According to ML-r2SCAN+U, Li2 O3 P1 S1 (space group P4̄2m) has an estimated band gap of 3.6 eV.